Estimated by a model fitted to DFT

surrogate r2SCAN+rVV10 run on cubic TmNiSb(110) covered by orthorhombic BaAg2(112) (remark: this method failed a lab check: work of separation) finished: work of separation = 1.59 J/m²